Estimates, from a fitted model

Columns: ML-estimated zero-frequency dielectric constant; ML-estimated optical dielectric constant
LuCr₂SbO₆ 24.5 5.3
GeCl₂ 17.3 4.44
iron yttrium sulfide (FeY₂S₄) 11.9 5.9
neodymium dysprosium vanadium oxide (Nd₀.₂Dy₀.₈VO₄) 11.4 3.97
iron bismuth oxide (Fe₀.₂Bi₁.₈O₄) (P4₂/mnm) 25.7 6.5
strontium hafnium titanium oxide (SrHf₀.₄Ti₀.₆O₃) 79 4.65
Ca5Ta4O15 36.4 4.16
KFC₂N₂ 4.90 2.18
Zr3N2O3 (Cmcm) 19.2 5.7
calcium tungsten molybdenum oxide (CaW₀.₈₄Mo₀.₁₆O₄) 10.8 3.75
neodymium magnesium iridium oxide (Nd₂MgIrO₆) 17.5 6.9
Zn₅PN₅ (Cm) 12.8 5.4
rubidium chromium oxide (RbCr₅O₈) 11.6 4.94
CuSO₃.₇₆Cl₀.₂₄ 7.7 3.12
calcium tantalum niobium oxide (Ca₅Ta₁.₅₈Nb₂.₄₂O₁₅) 34.9 4.32
yttrium niobium oxide (YNb₃O₉) 34.5 5.3